Within ML-r²SCAN+rVV10, a dilute solid solution of aluminum in Sb [No. 166] is found to have a solution energy relative to the elemental solute of 0.34 eV.